Surrogate-model predictions for materials that may not exist (not first-principles results)

ML-r2SCAN+rVV10 with HSE06 band edges run on Ag2InGaSe4 (#82), selenium vacancy (V_Se), in the growth that favours it most (remark: further charges may be stable) finished: ΔE_f(q = 0) with the Fermi energy at the VBM = 1.72 eV
ML-r2SCAN+rVV10 with HSE06 band edges run on indium(III) phosphide (InP) (#186), indium vacancy (V_In), in the growth that favours it most (remark: further charges may be stable) finished: ΔE_f(q = 0) with the Fermi energy at the VBM = 3.17 eV
ML-r2SCAN with HSE06 band edges run on BeP2 (C2/c), Si on P's site, in the growth that favours it most (remark: further charges may be stable) finished: ΔE_f(q = 0) with the Fermi energy at the VBM = 1.83 eV
ML-r2SCAN with HSE06 band edges run on Na3Y3In4Ga8S24 (#8), yttrium-on-indium antisite defect (Y_In), in the growth that favours it most (remark: further charges may be stable) finished: ΔE_f(q = 0) with the Fermi energy at the VBM = 0.48 eV
ML-r2SCAN with HSE06 band edges run on lutetium tantalate (LuTaO4) (#13), nickel-for-lutetium substitution (Ni_Lu), in the growth that favours it most (remark: further charges may be stable) finished: ΔE_f(q = 0) with the Fermi energy at the VBM = 2.18 eV
ML-r2SCAN+rVV10 with HSE06 band edges run on barium telluride (BaTe) (#225), samarium-for-barium substitution (Sm_Ba), in the growth that favours it most (remark: further charges may be stable) finished: ΔE_f(q = 0) with the Fermi energy at the VBM = 0.51 eV
ML-r2SCAN with HSE06 band edges run on Ca3Al2P4 (#15), lithium-for-calcium substitution (Li_Ca), in the growth that favours it most (remark: further charges may be stable) finished: ΔE_f(q = 0) with the Fermi energy at the VBM = 1.25 eV
ML-r2SCAN with HSE06 band edges run on AgBS2 (I-42d), La on Ag's site, in the growth that favours it most (remark: further charges may be stable) finished: ΔE_f(q = 0) with the Fermi energy at the VBM = 5.03 eV
ML-r2SCAN+rVV10 with HSE06 band edges run on Bi2Se3 (Pnma), Pb on Bi's site, in the growth that favours it most (remark: further charges may be stable) finished: ΔE_f(q = 0) with the Fermi energy at the VBM = 0.87 eV
ML-r2SCAN+rVV10 with HSE06 band edges run on hafnium disulphide (HfS2) (#194), hydrogen in an interstitial position (H_i), in the growth that favours it most (remark: further charges may be stable) finished: ΔE_f(q = 0) with the Fermi energy at the VBM = 1.70 eV
ML-r2SCAN+rVV10 with HSE06 band edges run on CsHoCdTe3 (Cmcm), Tb on Ho's site, in the growth that favours it most (remark: further charges may be stable) finished: ΔE_f(q = 0) with the Fermi energy at the VBM = -0.02 eV
ML-r2SCAN with HSE06 band edges run on Ag2SnGeS4 (#31), strontium-for-tin substitution (Sr_Sn), in the growth that favours it most (remark: further charges may be stable) finished: ΔE_f(q = 0) with the Fermi energy at the VBM = 0.45 eV
ML-r2SCAN+rVV10 with HSE06 band edges run on RbSb2 (#12), germanium-for-antimony substitution (Ge_Sb), in the growth that favours it most (remark: further charges may be stable) finished: ΔE_f(q = 0) with the Fermi energy at the VBM = 0.58 eV
ML-r2SCAN with HSE06 band edges run on Ba3AlF9 (Pnma), S on F's site, in the growth that favours it most (remark: further charges may be stable) finished: ΔE_f(q = 0) with the Fermi energy at the VBM = 1.84 eV
ML-r2SCAN with HSE06 band edges run on hexagonal AuCrGaKO4 (P-6m2, no. 187), Pr replacing Au, growth conditions most conducive to defect formation (remark: further charges may be stable) finished: ΔE_f(q = 0) with the Fermi energy at the VBM = 5.70 eV
ML-r2SCAN+rVV10 with HSE06 band edges run on BeCdZn2Te4 (#121), zinc-on-beryllium antisite defect (Zn_Be), in the growth that favours it most (remark: further charges may be stable) finished: ΔE_f(q = 0) with the Fermi energy at the VBM = -0.04 eV
ML-r2SCAN with HSE06 band edges run on TiFeRuSi (#216), chromium-for-silicon substitution (Cr_Si), in the growth that favours it most (remark: further charges may be stable) finished: ΔE_f(q = 0) with the Fermi energy at the VBM = 1.38 eV
ML-r2SCAN+rVV10 with HSE06 band edges run on strontium telluride (SrTe) (#225), nitrogen-for-tellurium substitution (N_Te), in the growth that favours it most (remark: further charges may be stable) finished: ΔE_f(q = 0) with the Fermi energy at the VBM = 2.46 eV
ML-r2SCAN with HSE06 band edges run on Ba5CaO6 (#12), gallium-for-calcium substitution (Ga_Ca), in the growth that favours it most (remark: further charges may be stable) finished: ΔE_f(q = 0) with the Fermi energy at the VBM = 1.73 eV
ML-r2SCAN with HSE06 band edges run on AgBSe2 (#33), selenium-on-boron antisite defect (Se_B), in the growth that favours it most (remark: further charges may be stable) finished: ΔE_f(q = 0) with the Fermi energy at the VBM = 1.98 eV
ML-r2SCAN+rVV10 with HSE06 band edges run on BaTlAlTe4 (P4/nbm), Tl on Al's site, in the growth that favours it most (remark: further charges may be stable) finished: ΔE_f(q = 0) with the Fermi energy at the VBM = 0.52 eV
ML-r2SCAN with HSE06 band edges run on strontium tellurate (SrTeO4) (#125), hydrogen in an interstitial position (H_i), in the growth that favours it most (remark: further charges may be stable) finished: ΔE_f(q = 0) with the Fermi energy at the VBM = 1.26 eV
ML-r2SCAN+rVV10 with HSE06 band edges run on copper gallium telluride (CuGaTe2) (#122), vanadium-for-gallium substitution, in the growth that favours it most (remark: further charges may be stable) finished: ΔE_f(q = 0) with the Fermi energy at the VBM = 0.87 eV
ML-r2SCAN with HSE06 band edges run on zinc germanium nitride (ZnGeN2) (#33), germanium-on-zinc antisite defect (Ge_Zn), in the growth that favours it most (remark: further charges may be stable) finished: ΔE_f(q = 0) with the Fermi energy at the VBM = 2.97 eV